Machine-learning estimates, not calculations

When a Ga_Si-C_Si pair in beta-silicon nitride (space group No. 176) is calculated with estimated HSE06 hybrid DFT, the Eb for (C_Si–Ga_Si)⁻¹ from C_Si⁰ + Ga_Si⁻¹ (> 0 is attractive) is 0.22 eV.
When a Fᵢ-C_Si pair in zinc-blende silicon carbide is calculated with ML-HSE06 hybrid DFT, the Eb for Fermi energy at mid-gap (> 0 is attractive) is 0.65 eV.
We ran ML-estimated HSE06 hybrid DFT on an Oᵢ-Ti_Al pair in aluminum nitride (AlN) (remark: shallow levels aren't counted) and found that its transition level (+1/−1) above Ev is 2.35 eV.
We ran ML-estimated HSE06 hybrid DFT on a Liᵢ-Be_Hf pair in m-hafnia (remark: shallow levels aren't counted) and found that its transition level (+1/−1) above Ev is 1.14 eV.
When a Liᵢ-Hᵢ pair in zinc oxide (ZnO) is calculated with ML-estimated HSE06 hybrid DFT, the Eb for (Hᵢ–Liᵢ)⁰ from Hᵢ⁺¹ + Liᵢ⁺¹ + 2 e⁻ (> 0 is attractive) is -0.32 eV.
We ran estimated HSE06 hybrid DFT on a Nb_Ga-Lu_Ga pair in β-gallium(III) oxide and found that its Eb for (Lu_Ga–Nb_Ga)⁺¹ from Lu_Ga⁰ + Nb_Ga⁺¹ (> 0 is attractive) is 0.09 eV.
We ran estimated HSE06 hybrid DFT on a B_Si-As_O pair in alpha-quartz silica and found that its Eb for (As_O–B_Si)⁻² from As_O⁻¹ + B_Si⁻¹ (> 0 is attractive) is -0.73 eV.
When an Y_Al-Sn_Al pair in theta-aluminum oxide (space group No. 12) is calculated with ML-predicted HSE06 hybrid DFT, the Eb for (Sn_Al–Y_Al)⁺¹ from Sn_Al⁺¹ + Y_Al⁰ (> 0 is attractive) is 0.04 eV.